* Bi (R-3m), scandium dissolved at low concentration: ML-r2SCAN+rVV10 heat of solution from its element -0.1 eV